Within ML-r2SCAN, MgCoSi3 [Cmmm] is found to have a formation energy per atom of -0.2 eV per atom. Within ML-r2SCAN, V2Cr6Cd3H6Pt6 [P1] is found to have a plasma frequency ωp of 1.8 eV. the AlN(10-10)/Ta2Si interface was studied in ML-r2SCAN with HSE06 band edges (remark: this method failed a lab check), where its n-SBH equals 2.5 eV. C28H12F4I2Br2 [P-1] was studied in ML-r2SCAN+rVV10, where its hole mass equals 5 m₀. Within ML-r2SCAN+rVV10 with HSE06 band edges, YF3(010) with a Ti(0001) overlayer is found to have an n-SBH of 3.1 eV. Within an ML model of a dielectric-dependent hybrid+SOC, BaTiO3/Ba0.5Sr0.5TiO3 on PbHfO3(001) (remark: this method failed a lab check) is found to have a barrier height for holes going from BaTiO3 to Ba0.5Sr0.5TiO3 of 0.0 eV. MgCd2O3 [Cmc2_1] was studied in ML-DD-RSH-CAM with spin-orbit coupling, where its predicted energy gap equals 3.4 eV. BaPbSiS4 [P2_1/m] was studied in ML-r2SCAN+rVV10, where its formation energy per atom equals -1.3 eV per atom. Within ML-HSE06+SOC, a SiGe (78.125% Ge)/SiGe (6.25% Ge) heterostructure, strained to Si0.0625Ge0.9375 (001) (remark: this method failed a lab check) is found to have a barrier height for electrons going from Si0.21875Ge0.78125 to Si0.9375Ge0.0625 of -0.7 eV. Within ML-HSE06, neodymium oxyfluoride (NdOF) [P4/nmm] is found to have an ε∞ of 3.3. La2ZnIn [P4/mmm] was studied in ML-r2SCAN, where its plasma frequency ωp equals 3.4 eV. An Ir substitutional on Sn in Sn3BSb6PF30 [C2/m] (under the most favorable growth conditions for the defect) was studied in ML-r2SCAN+rVV10 with HSE06 band edges (remark: further charges may be stable), where its E_form (EF at midgap) equals 2.1 eV.